ML-DFT-HSE06 gives monoclinic AuCa2Na3O6 (C2/m, no. 12) an electronic permittivity of 3.7.

ML-DFT-HSE06 predicts that Li6Mg5Ge3Sb4S20 (Cm) has an electronic permittivity of 5.3.